Estimated by a model fitted to DFT

We ran surrogate HSE06 on the ($\mathrm{H_{i}}$ + $\mathrm{C_{i}}$) complex in baddeleyite-type hafnia and found that its pair binding energy (energy released on pairing) for ($\mathrm{C_{i}}$–$\mathrm{H_{i}}$)$^{•••}$ formed from $\mathrm{C_{i}}^{••}$ + $\mathrm{H_{i}}^{•}$ is 0.29 eV. When Ag on Zn's site next to As on O's site in wurtzite ZnO (space group P63mc) is calculated with estimated HSE06, the pair binding energy (energy released on pairing) for ($\mathrm{Ag_{Zn}}$–$\mathrm{As_{O}}$)′′ formed from $\mathrm{Ag_{Zn}}$′ + $\mathrm{As_{O}}$′ is -0.37 eV. We ran ML-predicted HSE06 on the ($\mathrm{F_{i}}$ + $\mathrm{Ca_{Y}}$) complex in cubic yttria and found that its pair binding energy (energy released on pairing) for ($\mathrm{Ca_{Y}}$–$\mathrm{F_{i}}$)′ formed from $\mathrm{Ca_{Y}}$′ + $\mathrm{F_{i}}^{×}$ is 0.29 eV. We ran surrogate HSE06 on the ($\mathrm{Te_{Si}}$ + $\mathrm{Be_{Si}}$) complex in silicon and found that its pair binding energy (energy released on pairing) for neutral defects is 3.84 eV. We ran ML-predicted HSE06 on the ($\mathrm{Sc_{Zr}}$ + $\mathrm{Ga_{O}}$) complex in monoclinic zirconium dioxide and found that its pair binding energy (energy released on pairing) for ($\mathrm{Ga_{O}}$–$\mathrm{Sc_{Zr}}$)$^{••}$ formed from $\mathrm{Ga_{O}}^{•••}$ + $\mathrm{Sc_{Zr}}$′ is 1.29 eV. When the ($\mathrm{B_{Ga}}$ + $\mathrm{As_{Ga}}$) complex in gallium nitride is calculated with ML-estimated HSE06, the pair binding energy (energy released on pairing) for ($\mathrm{As_{Ga}}$–$\mathrm{B_{Ga}}$)$^{••}$ formed from $\mathrm{As_{Ga}}^{••}$ + $\mathrm{B_{Ga}}^{×}$ is 0.21 eV. When the ($\mathrm{Zn_{Ga}}$ + $\mathrm{Nb_{Ga}}$) complex in β-gallium(III) oxide is calculated with ML-estimated HSE06, the pair binding energy (energy released on pairing) for Fermi level at the host's own trapped hole's level is -0.08 eV. We ran estimated HSE06 on the ($\mathrm{Lu_{In}}$ + $\mathrm{Ge_{Zn}}$) complex in IGZO (space group P2/m, monoclinic) (chemically ordered alloy) and found that its pair binding energy (energy released on pairing) for neutral defects is 0.04 eV. When the ($\mathrm{Sn_{Al}}$ + $\mathrm{Be_{Al}}$) complex in corundum (aluminum oxide) is calculated with ML-estimated HSE06, the pair binding energy (energy released on pairing) for p-type limit, E$_{F}$ = E$_{v}$ is -0.42 eV. We ran ML-HSE06 on the ($\mathrm{Nb_{Si}}$ + $\mathrm{Bi_{C}}$) complex in 4H-silicon carbide (space group P6$_{3}$mc, hexagonal) and found that its pair binding energy (energy released on pairing) for ($\mathrm{Bi_{C}}$–$\mathrm{Nb_{Si}}$)$^{•}$ formed from $\mathrm{Bi_{C}}^{•}$ + $\mathrm{Nb_{Si}}^{×}$ is 0.8 eV. We ran ML-HSE06 on the ($\mathrm{Y_{Cu}}$ + $\mathrm{Mg_{Cu}}$) complex in cuprite copper(I) oxide and found that its pair binding energy (energy released on pairing) for ($\mathrm{Mg_{Cu}}$–$\mathrm{Y_{Cu}}$)$^{•}$ formed from $\mathrm{Mg_{Cu}}^{•}$ + $\mathrm{Y_{Cu}}^{×}$ is 0.69 eV. We ran estimated HSE06 on Zr on B's site next to interstitial H in h-BN (space group P63/mmc) and found that its pair binding energy (energy released on pairing) for p-type limit, E$_{F}$ = E$_{v}$ is 0.11 eV.